Surrogate-model predictions

I4/mcm Ta2Ni(211) on P-3m1 Ag2F(01-11) by surrogate r2SCAN+rVV10 -> work of separation 3.21 J/m²
Sb2TeSe2(0001) on a Pr2O2S(0001) substrate by surrogate r2SCAN+rVV10 -> work of separation 0.47 J/m²
NbGa3(101) on a CaO2(001) substrate by surrogate r2SCAN+rVV10 (remark: this method failed a lab check: work of separation) -> work of separation 5.17 J/m²
Pnnm InS(100) on P4/nmm CaHBr(001) by surrogate r2SCAN+rVV10 -> work of separation 0.23 J/m²
CuS(0001) on an Y4C5(010) substrate by surrogate r2SCAN+rVV10 -> work of separation 3.96 J/m²
Sb2Te(0001) on a V2C(010) substrate by surrogate r2SCAN+rVV10 -> work of separation 2.12 J/m²
InN(11-20) on an YCuO2(11-22) substrate by surrogate r2SCAN+rVV10 -> work of separation 1.88 J/m²
V(110) on N-ended Ta2N(−12−11) (ε-Fe2N structure) by surrogate r2SCAN+rVV10 (remark: this method has passed no lab check, and failed one on pairs that react) -> work of separation 4.73 J/m²
P-3m1 PdTe2(0001) on Fm-3m Pb(111) by surrogate r2SCAN+rVV10 -> work of separation 0.89 J/m²
Cu(100) on a NaTmS2(10-14) substrate by surrogate r2SCAN+rVV10 (remark: this method failed a lab check: work of separation) -> work of separation 1.29 J/m²
ZrSi2(001) on a BaSnO3(100) substrate by surrogate r2SCAN+rVV10 (remark: this method failed a lab check: work of separation) -> work of separation 1.89 J/m²
ZrSi(001) on a V(100) substrate by surrogate r2SCAN+rVV10 -> work of separation 3.51 J/m²